Estimates, from a fitted model

# ML-estimated thermal conductivity k [W/(m K)]; ML-estimated Young's modulus [gigapascals]
PRhS4 = 9 48.9
K0.95Rb0.05GdGeS4 = 1.3 37.1
chromium diarsenide = 6.4 195
CuPd2W = 40 226
Y4Si3O12 = 4.8 173
Ca6Zn3Si3N10 = 3.3 169
Nb2CdSe6 = 2.0 55
RbAg2I3 = 0.16 13.6
RbVTeO6 = 2.1 91
Eu2MoO6 = 4.2 142
NaGd(WO4)2 = 2.9 99
C0.9Ni0.1 = 52 283
Te0.99Se0.01 = 1.7 42.7
Ba0.92Sr0.08F2 = 3.9 66
FeC2HSe6 = 2.2 23.0
SrSO3 = 1.8 71
In0.03Sc0.97F3 (Pm-3m) = 8 111
Rb3PO3 = 1.0 29.8
Hg0.91Cd0.09Te (F-43m) = 1.0 37.1
Ga2BiS = 10 51
SrNb0.05Ta1.95N4 = 4.1 288
P12Pd5Pt19 = 13 94
YGaS3 = 2.0 69
DyGePd = 12 139